Estimated by a model fitted to DFT

{"formula": "wurtzite GaN", "case": "Sn-on-Ga substitution as a nearest neighbour of the F interstitial", "xc": "ML-predicted HSE06", "remark": "shallow levels aren't counted", "transition level for +2/0 relative to the VBM [eV]": 0.12}
{"formula": "wurtzite AlN", "case": "Cl_N-N_Al pair", "xc": "ML-predicted HSE06", "remark": "shallow levels aren't counted", "thermodynamic charge transition level (0/-1) from the valence band [eV]": 4.15}
{"formula": "α-Al2O3", "case": "complex of O at an Al site and P substituting for Al", "xc": "ML-HSE06", "remark": "shallow levels aren't counted", "transition level above valence band (-3/-5) [eV]": 6.77}
{"formula": "polar orthorhombic HfO2", "sg": "Pca21", "case": "Be_i defect in the first coordination shell of the Mg_Hf substitutional defect", "xc": "ML-predicted HSE06", "remark": "shallow levels aren't counted", "transition level above valence band (-2/-4) [eV]": 5.84}
{"formula": "Hf0.5Zr0.5O2 in hafnia's polar orthorhombic form, with Hf and Zr in alternate (001) planes", "case": "extra N atom between lattice sites and a single Hf interstitial on neighbouring sites", "xc": "ML-predicted HSE06", "remark": "shallow levels aren't counted", "+6/+5 thermodynamic level (from VBM) [eV]": 1.15}
{"formula": "diamond cubic Si", "case": "interstitial Li next to interstitial Si", "xc": "ML-predicted HSE06", "remark": "shallow levels aren't counted", "thermodynamic charge transition level (+3/+1) from the valence band [eV]": 0.13}
{"formula": "germanium", "case": "complex of Ga at a Ge site and a Be_i interstitial", "xc": "estimated HSE06", "remark": "shallow levels aren't counted", "transition level above valence band (+1/-1) [eV]": 0.7}
{"formula": "zircon (ZrSiO4)", "case": "Si vacancy immediately neighbouring Mo at a site normally held by Si", "xc": "surrogate HSE06", "remark": "shallow levels aren't counted", "-2/-3 level, VBM-referenced [eV]": 4.38}
{"formula": "β-Si3N4", "case": "nearest-neighbour pair of the O-on-N substitution and Sr at a site normally held by Si", "xc": "ML-predicted HSE06", "remark": "shallow levels aren't counted", "+2/+1 ionization level above the VBM [eV]": 0.02}
{"formula": "zinc-blende SiGe", "sg": "F-43m", "case": "La_Ge-Zn_Si pair, an ordered alloy", "xc": "ML-predicted HSE06", "remark": "shallow levels aren't counted", "energy of the +1/0 transition above the valence band top [eV]": 0.13}
{"formula": "α-quartz SiO2", "case": "Ca_Si-Zr_Si pair", "xc": "ML-HSE06", "remark": "shallow levels aren't counted", "transition level above valence band (+2/+1) [eV]": 0.16}
{"formula": "crystalline InGaZnO4, with Ga and Zn ordered in rows", "case": "N in place of one O atom paired with Te at an O site", "xc": "ML-HSE06", "remark": "shallow levels aren't counted", "+2/+1 level relative to the VBM [eV]": 1.23}
{"formula": "rutile GeO2", "sg": "P42/mnm", "case": "Ba_Ge-Cu_i pair", "xc": "estimated HSE06", "remark": "shallow levels aren't counted", "+2/+1 charge-state transition energy above the VBM [eV]": 0.48}
{"formula": "monoclinic ZrO2", "sg": "P21/c", "case": "nearest-neighbour pair of Cu at an interstitial site and Ba on the Zr sublattice", "xc": "ML-HSE06", "remark": "shallow levels aren't counted", "+2/+1 ionization level above the VBM [eV]": 1.14}
{"formula": "β-Ga2O3", "case": "nearest-neighbor pair of rhenium substituting for gallium and iodine replacing an oxygen atom", "xc": "ML-HSE06", "remark": "shallow levels aren't counted", "position of the +4/+3 level above the VBM [eV]": 1.09}
{"formula": "tetragonal SrTiO3", "case": "B at a site normally held by Sr paired with the B_Sr substitutional defect at nearest-neighbour distance", "xc": "ML-HSE06", "remark": "shallow levels aren't counted", "transition level above valence band (+3/+2) [eV]": 0.4}